Crystal & Space group & Theory & Largest phonon frequency in the Brillouin zone [cm^-1] \\
\hline
orthorhombic Al5Be4O16V3 & Pnnm, no. 58 & ML-r2SCAN+U & 1003 \\
orthorhombic GaSe5Sr2Y & Cmc21, no. 36 & ML-r2SCAN+rVV10 & 288 \\
rhombohedral BiS3Sc & R3m, no. 160 & ML-r2SCAN+rVV10 & 358 \\
Zr9Co8PdRhF14 & Pm & ML-r2SCAN meta-GGA & 459 \\
YbCrTeO6 & P-31c & ML-r2SCAN+U & 728 \\
orthorhombic Mg3NiO4 & Pmmm, no. 47 & ML-r2SCAN meta-GGA & 690 \\
CsNaS & P4/nmm & ML-r2SCAN+rVV10 & 269 \\
hexagonal Cu3Fe2Ni13Te4 & P-62m, no. 189 & ML-r2SCAN meta-GGA & 293 \\
orthorhombic LaMoNO5Sr2 & Cmc21, no. 36 & ML-r2SCAN meta-GGA & 995 \\
CaPdP & P63/mmc & ML-r2SCAN meta-GGA & 339 \\
orthorhombic BCs3Ti5 & Pca21, no. 29 & ML-r2SCAN meta-GGA & 601 \\
orthorhombic iron arsenide & Pnma, no. 62 & ML-r2SCAN+rVV10 & 329 \\